Estimates from a network trained on simulations for real and hypothetical materials (not simulated directly).

Task: estimate the ML-DFT-r2SCAN result for a neutral Nb vacancy in NbSi2Ni4Ir (space group Pna21) (Nb-rich).
Answer: E_f 2.34 eV

Q: What does ML-DFT-HSE06 give for an Ag monovacancy (VAg) in AgCuSe2Sr (space group C2/m) (remark: further charges may be stable)?
A: The ε(+1/0) − Ev is 0.01 eV.

Q: What does ML-DFT-r2SCAN give for amorphous Ga51Co49 oxynitride with 28% N (remark: a learned potential made the glass)?
A: The total dielectric constant (electronic + ionic) is 13.5.

Task: estimate the ML-r2SCAN+rVV10 result for P-3m1 Ho2O2Se(0001) on P-1 Mg2V2O7(001) (remark: this method failed a lab check).
Answer: work of interfacial separation 1.15 J/m²

Task: estimate the ML-DFT-r2SCAN result for a-SiO2/(Sr,Ta)Ox/a-HfO2 (Sr:Ta = 50:50 in the interlayer) (remark: a learned potential made the glass; this method failed a lab check; the HfO2 is largely crystalline).
Answer: ΔVth -0.639 V

Q: What does ML-DFT-r2SCAN give for CrB2 on CdZnTe2(001)?
A: The specific interface energy γi is 1.80 J/m².

Task: estimate the ML-DFT-r2SCAN result for AuBi on amorphous HfO2 (remark: a learned potential made the glass; this method failed a lab check).
Answer: effective work function (EWF) 4.34 eV

Task: estimate the ML-r2SCAN+rVV10 with HSE06 band edges result for monolayer WSi2N4 on Ta(110) (remark: this method failed a lab check).
Answer: n-SBH 1.29 eV